At the ML-r2SCAN with HSE06 band edges level, Mg on In's site in MgIn2Se4 (Pnma) (in the growth that favours it most) (remark: further charges may be stable) shows a defect formation energy with EF halfway between the VBM and CBM of 0.4 eV.
According to ML-r2SCAN+rVV10 with HSE06 band edges, the Tm_W defect in W3Ba4S7 (Fm-3m) (at the allowed chemical potentials that minimize its formation energy) (remark: further charges may be stable) has a defect formation energy with EF halfway between the VBM and CBM of 1.5 eV.
At the ML-r2SCAN with HSE06 band edges level, the O_i defect in GaYO3 (Pnma) (at the allowed chemical potentials that minimize its formation energy) (remark: further charges may be stable) shows a defect formation energy with EF halfway between the VBM and CBM of 3.5 eV.
At the ML model of the study of a defect (r2SCAN+rVV10, against HSE06's band edges) level, the Cl_O defect in Ti3Pb2O8 (C2/m) (remark: further charges may be stable) shows a defect formation energy at mid-gap under the most favorable growth conditions of 0.8 eV.
According to ML-r2SCAN with HSE06 band edges, Se vacancy in CdGa4As4Se (R3m) (in the growth that favours it most) (remark: further charges may be stable) has a defect formation energy with EF halfway between the VBM and CBM of 0.8 eV.
According to ML-r2SCAN+rVV10 with HSE06 band edges, the Ra_Sr defect in Sr3Ra3Sb2N2 (Cc) (at the allowed chemical potentials that minimize its formation energy) (remark: further charges may be stable) has a defect formation energy with EF halfway between the VBM and CBM of 0.2 eV.
According to an ML model of the study of a defect (r2SCAN, against HSE06's band edges), the Zr_Nd defect in neodymium oxytelluride (I4/mmm) (remark: further charges may be stable) has a defect formation energy at mid-gap under the most favorable growth conditions of -0.1 eV.
According to ML-r2SCAN with HSE06 band edges, Sc vacancy in BaSc2S4 (Pnma) (in the growth that favours it most) (remark: further charges may be stable) has a defect formation energy with EF halfway between the VBM and CBM of 1.9 eV.
According to an ML model of the study of a defect (r2SCAN+rVV10, against HSE06's band edges), substitutional terbium on the lead site in PbPtBr₆ (C2/c) (remark: further charges may be stable) has a defect formation energy at mid-gap under the most favorable growth conditions of 0.8 eV.
At the ML-r2SCAN with HSE06 band edges level, the Ti_As defect in Ca5Si2As6 (C2/m) (at the allowed chemical potentials that minimize its formation energy) (remark: further charges may be stable) shows a defect formation energy with EF halfway between the VBM and CBM of 2.4 eV.
According to an ML model of the study of a defect (r2SCAN, against HSE06's band edges, with one trapped carrier's self-interaction removed), the Cl_O defect in Nb2Hg2O7 (C2/c) (remark: further charges may be stable) has a defect formation energy at mid-gap under the most favorable growth conditions of 1.2 eV.
According to an ML model of the study of a defect (r2SCAN, against HSE06's band edges), the H_i defect in AlMgLiSe3 (Cc) (remark: further charges may be stable) has a defect formation energy at mid-gap under the most favorable growth conditions of 1.8 eV.
At the ML-r2SCAN with HSE06 band edges level, the V_F defect in Ag3Sb2F18 (P2_1/c) (at the allowed chemical potentials that minimize its formation energy) (remark: further charges may be stable) shows a defect formation energy with EF halfway between the VBM and CBM of 0.6 eV.
According to ML-r2SCAN with HSE06 band edges, the Ba_Ca defect in barium calcium tungsten oxide (P2_1/c) (at the allowed chemical potentials that minimize its formation energy) (remark: further charges may be stable) has a defect formation energy with EF halfway between the VBM and CBM of 1.5 eV.
At the ML model of the study of a defect (r2SCAN, against HSE06's band edges) level, the Ir_Ta defect in lanthanum orthotantalate (P2_1/c) (remark: further charges may be stable) shows a defect formation energy at mid-gap under the most favorable growth conditions of 0.8 eV.
According to an ML model of the study of a defect (r2SCAN, against HSE06's band edges), the Ca_i defect in ordered Ge0.75Si0.25 (P-4m2) (remark: further charges may be stable) has a defect formation energy at mid-gap under the most favorable growth conditions of 3.5 eV.
At the ML-r2SCAN with HSE06 band edges level, F on O's site in ZnRh2O4 (Fd-3m) (in the growth that favours it most) (remark: further charges may be stable) shows a defect formation energy with EF halfway between the VBM and CBM of 1.4 eV.
According to an ML model of the study of a defect (r2SCAN, against HSE06's band edges), the O_Cd defect in cadmium diphosphide (P4_32_12) (remark: further charges may be stable) has a defect formation energy at mid-gap under the most favorable growth conditions of 2.3 eV.
According to ML-r2SCAN+rVV10 with HSE06 band edges, Gd on Tl's site in TlLuTe2 (R-3m) (in the growth that favours it most) (remark: further charges may be stable) has a defect formation energy with EF halfway between the VBM and CBM of 1.5 eV.
At the ML model of the study of a defect (r2SCAN+rVV10, against HSE06's band edges, with one trapped carrier's self-interaction removed) level, F on Te's site in Be2TeSe (Pna21) (remark: further charges may be stable) shows a defect formation energy at mid-gap under the most favorable growth conditions of 2.6 eV.
At the ML-r2SCAN with HSE06 band edges level, Se on K's site in K2YAcSe4 (P2/m) (in the growth that favours it most) (remark: further charges may be stable) shows a defect formation energy with EF halfway between the VBM and CBM of 1.3 eV.
According to an ML model of the study of a defect (r2SCAN, against HSE06's band edges), interstitial H in Ba2Ta2O7 (Cmcm) (remark: further charges may be stable) has a defect formation energy at mid-gap under the most favorable growth conditions of -0.3 eV.
At the ML-r2SCAN with HSE06 band edges level, the V_P defect in magnesium silicon diphosphide (I-42d) (at the allowed chemical potentials that minimize its formation energy) (remark: further charges may be stable) shows a defect formation energy with EF halfway between the VBM and CBM of 2.6 eV.
According to ML-r2SCAN with HSE06 band edges, the Sn_Bi defect in Bi2PdRuHf2 (I-42d) (at the allowed chemical potentials that minimize its formation energy) (remark: further charges may be stable) has a defect formation energy with EF halfway between the VBM and CBM of 0.3 eV.
At the ML-r2SCAN+rVV10 with HSE06 band edges level, F on Se's site in Ga2TeSe2 (I41md) (in the growth that favours it most) (remark: further charges may be stable) shows a defect formation energy with EF halfway between the VBM and CBM of 1.6 eV.
According to an ML model of the study of a defect (r2SCAN+rVV10, against HSE06's band edges), the H_i defect in RuZn2Cl6 (C2/m) (remark: further charges may be stable) has a defect formation energy at mid-gap under the most favorable growth conditions of 1.9 eV.
According to ML-r2SCAN with HSE06 band edges, the V_S defect in Ag3RbSeS (C2/m) (at the allowed chemical potentials that minimize its formation energy) (remark: further charges may be stable) has a defect formation energy with EF halfway between the VBM and CBM of 1.3 eV.
At the ML model of the study of a defect (r2SCAN, against HSE06's band edges) level, Y on Ge's site in Ca5Ge3O11 (P-1) (remark: further charges may be stable) shows a defect formation energy at mid-gap under the most favorable growth conditions of 1.8 eV.
According to ML-r2SCAN with HSE06 band edges, the Fe_Mg defect in Mg5B3O9F (Pnma) (at the allowed chemical potentials that minimize its formation energy) (remark: further charges may be stable) has a defect formation energy with EF halfway between the VBM and CBM of 0.7 eV.
At the ML-r2SCAN+rVV10 with HSE06 band edges level, the Mg_Cd defect in Cd2MgS3 (Imm2) (at the allowed chemical potentials that minimize its formation energy) (remark: further charges may be stable) shows a defect formation energy with EF halfway between the VBM and CBM of 0.0 eV.
According to ML-r2SCAN+rVV10 with HSE06 band edges, the V_In defect in indium monobromide (R3m) (at the allowed chemical potentials that minimize its formation energy) (remark: further charges may be stable) has a defect formation energy with EF halfway between the VBM and CBM of -0.3 eV.
At the ML-r2SCAN+rVV10 with HSE06 band edges level, the Pb_Bi defect in Bi2AgSe3Cl (P2_1/m) (at the allowed chemical potentials that minimize its formation energy) (remark: further charges may be stable) shows a defect formation energy with EF halfway between the VBM and CBM of 0.3 eV.